Output of a DFT surrogate (not calculations).

Within ML-r2SCAN+U+rVV10 shifted to the HSE06 gap, PbZrCl6 (No. 163) is found to have a Abbe number of 20.2.